Rough figures, taken from calculations and perturbed at random.

The approximate r2SCAN+rVV10 with HSE06 band edges prediction for the VBO (Cu2O relative to Tl2BeF4) of cuprite Cu2O(111)/orthorhombic Tl2BeF4(100) is about 1.8 eV.
Going by approximate r2SCAN+rVV10 with HSE06 band edges, the VBO (KNdS2 relative to V2O5) for R-3m KNdS2(0001) on P21/m V2O5(001) (remark: 4f levels left out) should be about 2.0 eV.
The value we adopt for the approximate r2SCAN+rVV10 with HSE06 band edges VBO (KZnF3 relative to Ge) of cubic KZnF3(100)/cubic Ge(100) is -4.3 eV.
With exchange and correlation described by approximate r2SCAN+rVV10 with HSE06 band edges, the VBO (PrOCl relative to InSb) for P4/nmm PrOCl(001) on F-43m InSb(100) (remark: 4f levels left out) is about -3.57 eV.
Note on R-3m RbYS2(10-14) on P21/c La2SiO5(010): VBO (RbYS2 relative to La2SiO5) with approximate r2SCAN+rVV10 with HSE06 band edges is about 1.9 eV.
In approximate r2SCAN+rVV10 with HSE06 band edges, the VBO (PdS relative to Li2AgSb) associated with tetragonal PdS(110)/cubic Li2AgSb(110) is -1.5 eV.
System: cubic Li2Te(110)/cubic Gd2O3(110) (remark: 4f levels left out); functional: approximate r2SCAN+rVV10 with HSE06 band edges; VBO (Li2Te relative to Gd2O3): 2.29 eV.
Density functional theory with approximate r2SCAN+rVV10 with HSE06 band edges puts the VBO (BN relative to SrBiO3) for F-43m BN(110) on P21/c SrBiO3(10-1) at -0.69 eV.
